Values estimated by a neural network for materials that may not exist (not first-principles results)

monoclinic MgPb15B8P8 (C2) by ML-HSE06 => estimated band gap 0.1 eV